(100)-oriented Ca₃TiGe₂N₆ surface in Pna2₁ by ML-r2SCAN → VBM depth below vacuum 3.90 eV